Estimated by a model fitted to DFT

R-3m As(0001) on P41212 SiO2(101) was studied in ML-estimated r²SCAN+rVV10 (remark: this method failed a lab check: work of separation), where its W_sep equals 1.23 J/m2.
Within ML-estimated r²SCAN+rVV10, P6/mmm BaAg5(10-10) on P6/mmm AlB2(10-12) is found to have a W_sep of 1.74 J/m2.